compound & space group & case & method & remark & result \\
\hline
(001)-oriented BePtC₄N₄ surface & P4₂/mcm & from the bulk band edges & ML-HSE & - & ionization potential 8.59 eV \\
KₓAg₁₋ₓNbO₃ (x = 0.5)/KTaₓSb₁₋ₓO₃ (x = 0.25) interface, (001) orientation, at the in-plane lattice constant of KTa₀.₅Nb₀.₅O₃ & - & - & an ML model of a dielectric-dependent hybrid with spin–orbit coupling & this method failed a lab check & hole barrier from the first layer into the second 0.78 eV \\
Mg₅Ag₇Y & Imm2 & - & ML-r²SCAN & - & plasma frequency 4.82 eV \\
BiFeCr₂ZnNbTi₂ & F4̄3m & - & ML-r²SCAN, quasi-harmonic to first order & - & mean linear thermal expansion at 300 K by r2SCAN 10.6 10⁻⁶/K \\